a-HfO₂ with a ZrGa overlayer was studied in ML-r2SCAN meta-GGA (remark: a learned potential made the glass), where its unrelaxed work of separation equals 2.42 J m-2.
a-SiO₂ with a Pt₃Tl overlayer was studied in ML-r2SCAN meta-GGA (remark: a learned potential made the glass), where its unrelaxed work of separation equals 0.17 J m-2.
a-Al₂O₃ with an Ir₃Pt overlayer was studied in ML-r2SCAN meta-GGA (remark: a learned potential made the glass), where its unrelaxed work of separation equals 1.34 J m-2.
BePd on amorphous Al2O3 was studied in ML-r2SCAN meta-GGA (remark: a learned potential made the glass), where its unrelaxed work of separation equals 1.83 J m-2.
Within ML-r2SCAN meta-GGA, a-ZrO₂ with a Re₃Ta overlayer (remark: a learned potential made the glass) is found to have an unrelaxed work of separation of 3.35 J m-2.
a-Al₂O₃ with a largely disordered La overlayer was studied in ML-r2SCAN meta-GGA (remark: a learned potential made the glass), where its unrelaxed work of separation equals 3.67 J m-2.
Within ML-r2SCAN meta-GGA, Pd3La on amorphous ZrO2 (remark: a learned potential made the glass) is found to have an unrelaxed work of separation of 2.36 J m-2.
W3Al on amorphous Al2O3 with 7 O/nm² between them was studied in ML-r2SCAN meta-GGA (remark: a learned potential made the glass), where its unrelaxed work of separation equals 2.14 J m-2.
a-ZrO₂ with a crystalline Ta₃AlC₄ overlayer, with 7 O/nm² at the interface was studied in ML-r2SCAN meta-GGA (remark: a learned potential made the glass), where its unrelaxed work of separation equals 2.94 J m-2.
a-SiO₂ with a PtSr overlayer was studied in ML-r2SCAN meta-GGA (remark: a learned potential made the glass), where its unrelaxed work of separation equals 1.69 J m-2.
a-Al₂O₃ with a CaZr overlayer, with 2 O/nm² at the interface was studied in ML-r2SCAN meta-GGA (remark: a learned potential made the glass), where its unrelaxed work of separation equals 3.01 J m-2.
Within ML-r2SCAN meta-GGA, a-ZrO₂ with an AgOs overlayer (remark: a learned potential made the glass) is found to have an unrelaxed work of separation of 0.66 J m-2.
Within ML-r2SCAN meta-GGA, a-HfSiO₄ with a crystalline Ta₃Cr overlayer (remark: a learned potential made the glass) is found to have an unrelaxed work of separation of 2.50 J m-2.
Within ML-r2SCAN meta-GGA, a-HfSiO₄ with a TiW overlayer (remark: a learned potential made the glass) is found to have an unrelaxed work of separation of 2.73 J m-2.
Within ML-r2SCAN meta-GGA, RhTi on amorphous SiO2 (remark: a learned potential made the glass) is found to have an unrelaxed work of separation of 1.93 J m-2.
largely disordered PtTl on amorphous Al2O3 with 2 O/nm² between them was studied in ML-r2SCAN meta-GGA (remark: a learned potential made the glass), where its unrelaxed work of separation equals 1.31 J m-2.